Calculated results with some random noise added

monoclinic ZrO2 in P21/c, substitutional lanthanum on the zirconium sublattice paired with an oxygen vacancy by approximate HSE06 -> complex binding energy for total charge -1 0.58 eV
wurtzite ZnO, 1NN complex of N occupying one O site with Li on the Zn sublattice by approximate HSE06 (remark: Li_Zn probably holds its hole too weakly here) -> binding energy when E_F lies at mid-gap 0.25 eV
monoclinic HfO2, Cu at an interstitial site in the first coordination shell of a single Sn atom replacing Hf by approximate HSE06 -> neutral complex dissociation energy 0.69 eV
zinc-blende GaAs in F-43m, As on Ga's site next to interstitial H by approximate HSE06 -> charge-conserving binding energy for As_Ga(0) + H_i(+1) → As_Ga–H_i(+1) 1.12 eV
InGaZnO4 in P2/m, V_O-V_Zn complex, an ordered alloy by approximate HSE06 -> association energy for v_O(+2) + v_Zn(-2) → v_O–v_Zn(0) 1.49 eV
hexagonal GaN, complex of the P_N substitutional defect and Mg at a site normally held by Ga at nearest-neighbour separation by approximate HSE06 (remark: Mg_Ga–P_N can rearrange into a lower defect) -> fixed-charge binding energy (q = -1) -0.49 eV
4H-carborundum, complex formed by a vanadium-for-Si substitution and a S-for-C substitution by approximate HSE06 -> pair binding energy (positive if bound) for neutral defects 2.82 eV
θ-Al2O3 in C2/m, substitutional Ga on the Al site directly beside a vacancy left by a missing Al atom by approximate HSE06 -> binding energy associated with Ga_Al(0) + v_Al(-1) → Ga_Al–v_Al(-1) -0.15 eV
zinc-blende AlAs in F-43m, O_As substitutional defect next to Te at a site normally held by As by approximate HSE06 -> binding energy associated with O_As(+1) + Te_As(+1) → O_As–Te_As(+2) -0.23 eV
beta-Ga2O3, complex of Cl on the O site and Hf on the Ga site by approximate HSE06 -> neutral-state association energy -0.79 eV
cubic Sc2O3 in Ia-3, N on O's site next to N on O's site by approximate HSE06 -> complex binding energy, N_O(+1) + N_O(+2) → N_O–N_O(+3) 3.52 eV
bixbyite In2O3, W_In substitution beside a Hf atom occupying an In site by approximate HSE06 (remark: Hf_In–W_In(+4) may not be converged) -> equilibrium binding energy at the host's own trapped hole's level -0.91 eV
HfZrO4 in Pc, nearest-neighbor pair of Ta substituting for Hf and Si substituting for Hf, an ordered alloy by approximate HSE06 -> pair binding energy at total charge -1 -0.03 eV
diamond-cubic Ge, interstitial H next to interstitial O by approximate HSE06 -> binding energy with the Fermi level at the valence band's top 0.9 eV
wurtzite AlN in P63mc, extra H atom between lattice sites in the first coordination shell of the N_i defect by approximate HSE06 (remark: H_i–N_i(-4) may not be converged) -> binding energy (positive if they attract) (Fermi level at the conduction band's bottom) -0.52 eV
silicon, substitutional Bi on the Si site and the V_Si defect side by side by approximate HSE06 -> binding energy of the neutral pair 2.3 eV